Compound & Theory & Remark & n-type Schottky barrier height [eV] \\
\hline
Li(110) (Im$\bar{3}$m) on top of Mg$_{4}$Ta$_{2}$O$_{9}$(0001) (P$\bar{3}$c1) & ML-r2SCAN+rVV10 with HSE06 band edges & this method failed a lab check & 0.67 \\